Formula, Symmetry, Case, Functional, Remark, Result
Sc3Si5/O-terminated diamond(110), -, -, ML-r2SCAN with HSE06 band edges, this method failed a lab check, electron Schottky barrier 3.0 eV
trigonal Rh2MoO6, "P-31m, trigonal", -, ML-r²SCAN, -, bulk modulus K 260 GPa
Pnma GeS(100) on C2/c Ta2O5(100), -, -, ML-r2SCAN+rVV10 with HSE06 band edges, -, valence band lineup (GeS measured from Ta2O5) 3.6 eV
monoclinic Ba2YAg5Se6(110), "C2/m, monoclinic", -, ML-r²SCAN, -, E_surf 0.5 J/m2
dicobalt silicide (101) [Pnma]/strontium pyroniobate (010) [Cmc2_1] interface, -, -, ML-r2SCAN+rVV10 with HSE06 band edges, this method failed a lab check, electron Schottky barrier 0.1 eV
molybdenum(100) contact to ML WSi2N4, -, -, ML-r2SCAN+rVV10, -, unrelaxed interfacial cleavage energy 1.0 J/m2
trigonal TlNi2GeO3(RhO4), "P-3, trigonal", -, ML-r2SCAN+U+rVV10, -, bulk modulus K 134 GPa
orthorhombic ZrGeTeSe3(130), "Cmc2_1, orthorhombic", from the bulk band edges, ML-r2SCAN+rVV10, -, ionisation energy 5.2 eV
CaYAl3O7, Cmm2, -, ML-HSE06, -, electronic contribution to the dielectric constant 2.9
platinum(111) [Fm-3m]/TbHg(110) [Pm-3m], -, -, ML-r2SCAN+rVV10, this method failed a lab check, W_sep 4.2 J/m2
orthorhombic Zn3Ag10As4Pd3(100), "Cmmm, orthorhombic", -, ML-r²SCAN, -, work function φ 4.6 eV
orthorhombic EuAu, "Pnma, orthorhombic", -, ML-r²SCAN, -, predicted bandgap 0.0 eV
amorphous Ge0.35Si0.27Sb0.06Te0.32, -, -, ML-r2SCAN with HSE06's shift, a learned potential made the glass; this method failed a lab check, predicted optical band gap (Tauc) 0.6 eV
barium hexafluorotitanate (10-10) [R-3m]/ruthenium(10-11) [P6_3/mmc], -, -, ML-r2SCAN+rVV10, this method failed a lab check, W_sep 0.7 J/m2
two-layer In2Te5 (bulk space group 15), -, -, ML-r2SCAN+rVV10, this method failed a lab check, work of separation W_sep 0.28 J/m2
Hf2Pd/aluminum nitride (000-1), -, -, ML-r2SCAN with HSE06 band edges, this method failed a lab check, electron Schottky barrier 1.6 eV